Calculated results with some random noise added

We ran approximate HSE on Be_{i} migration in 4H-CSi (charge state +2) and found that its migration barrier (within the (0 0 1) plane) is 1.92 eV.

When a Ge-for-Si substitution paired with a Ga-for-Si substitution (Ge_{Si}–Ga_{Si}) in α-quartz O2Si is calculated with approximate HSE, the binding energy (positive if they attract) (Ga_Si(-1) + Ge_Si(0) → Ga_Si–Ge_Si(-1)) is -0.35 eV.

When H in an interstitial position paired with a Mo-site vacancy (H_{i}–V_{Mo}) in 2H-MoS2 (P63/mmc) is calculated with approximate HSE, the binding energy (positive if they attract) (v_Mo(-2) + H_i(+1) → v_Mo–H_i(-1)) is 2.37 eV.

We ran approximate HSE on a zirconium–oxygen divacancy (V_{Zr}–V_{O}) in HfO4Zr (Pc) (atomically ordered alloy) and found that its transition level above valence band (-3/-4) is 5.45 eV.

When a Zn-site vacancy paired with a N-for-Se substitution (V_{Zn}–N_{Se}) in SeZn is calculated with approximate HSE (remark: N_Se–v_Zn can rearrange into a lower defect), the binding energy (positive if they attract) (N_Se(-1) + v_Zn(-2) → N_Se–v_Zn(-3)) is -1.92 eV.

When F in an interstitial position paired with a Ba-for-Hf substitution (F_{i}–Ba_{Hf}) in monoclinic HfO2 is calculated with approximate HSE (remark: Ba_Hf–F_i can rearrange into a lower defect), the transition level above valence band (-1/-3) is 1.84 eV.

We ran approximate HSE on Li on Al's site next to Ti on Al's site in wurtzite AlN (P63mc) and found that its transition level above valence band (0/-1) is 1.27 eV.

When a F-for-N substitution paired with a C-for-Ga substitution (F_{N}–C_{Ga}) in GaN is calculated with approximate HSE, the transition level above valence band (+2/0) is 3.15 eV.

When Al on Zr's site next to C on O's site in monoclinic ZrO2 (P21/c) is calculated with approximate HSE (remark: the host may rearrange around Al_Zr–C_O(+5); Al_Zr–C_O(+5) may not be converged), the transition level above valence band (+5/+3) is 2.16 eV.

When a vacancy of O next to a vacancy of Y in cubic Y2O3 (Ia-3) is calculated with approximate HSE (remark: at or just beyond a band edge in HSE06), the transition level above valence band (-3/-4) is 6.11 eV.

When a vacancy of Mg next to interstitial H in MgO (Fm-3m) is calculated with approximate HSE, the binding energy (positive if they attract) (v_Mg(-2) + H_i(+1) → v_Mg–H_i(-1)) is 2.54 eV.

When S migration by the vacancy mechanism in Si2N2O (Cmc21) (orthorhombic, on N's site, paired with a vacancy of N, charge +2) is calculated with approximate HSE (remark: At the highest saddle the closed shell isn't the lowest electronic state), the migration barrier (along [0 0 1]) is 5.18 eV.

When a vacancy of Ca next to interstitial F in CaF2 (Fm-3m) is calculated with approximate HSE, the transition level above valence band (0/-1) is 1.87 eV.

We ran approximate HSE on a N-for-O substitution paired with a Li-for-Ga substitution (N_{O}–Li_{Ga}) in beta-Ga2O3 (C2/m) and found that its binding energy (positive if they attract) (between neutral defects) is 1.79 eV.

When N on O's site next to Sr on La's site in hexagonal La2O3 (P-3m1) is calculated with approximate HSE (remark: the host may rearrange around N_O–Sr_La(+2); the host may rearrange around N_O(+3); N_O(+3) may not be converged), the binding energy (positive if they attract) (N_O(+3) + Sr_La(-1) → N_O–Sr_La(+2)) is 0.31 eV.

We ran approximate HSE on Hf_{i} migration in bulk 2H-Se2W (charge state +2, unpaired electrons: 2) (remark: r2SCAN's barrier changed by -0.15 eV from the smaller supercell to the larger, so it may not be converged in the cell's size) and found that its migration barrier (within the (0 0 1) plane) is 0.33 eV.

When a C-for-B substitution paired with a C-for-B substitution (C_{B}–C_{B}) in h-BN is calculated with approximate HSE, the binding energy (positive if they attract) (Fermi level at mid-gap) is -0.36 eV.

We ran approximate HSE on interstitial O paired with a La-for-Al substitution (O_{i}–La_{Al}) in alpha-Al2O3 and found that its transition level above valence band (0/-2) is 4.08 eV.

When N on a lattice site paired with Au on a lattice site (N_{Si}–Au_{Si}) in Si is calculated with approximate HSE, the transition level above valence band (0/-1) is 0.61 eV.

We ran approximate HSE on Ni migration by the interstitial mechanism in BeO (P63mc) (wurtzite, charge 0) and found that its migration barrier (within the (0 0 1) plane) is 0.41 eV.

We ran approximate HSE on an O-site vacancy paired with a Zn-for-Sn substitution (V_{O}–Zn_{Sn}) in rutile O2Sn and found that its binding energy (positive if they attract) (between neutral defects) is 5.07 eV.

When As on Ge's site next to N on O's site in rutile GeO2 (P42/mnm) is calculated with approximate HSE, the binding energy (positive if they attract) (As_Ge(+1) + N_O(-1) → As_Ge–N_O(0)) is 0.69 eV.

We ran approximate HSE on interstitial H next to interstitial H in beta-Si3N4 (P63/m) and found that its binding energy (positive if they attract) (Fermi level at the conduction band's bottom) is -0.39 eV.

When an As-site vacancy paired with a Si-for-As substitution (V_{As}–Si_{As}) in zinc blende AsB is calculated with approximate HSE (remark: Si_As–v_As(-1) can rearrange into a lower defect; v_As(0) can rearrange into a lower defect), the binding energy (positive if they attract) (Si_As(-1) + v_As(0) → Si_As–v_As(-1)) is 0.28 eV.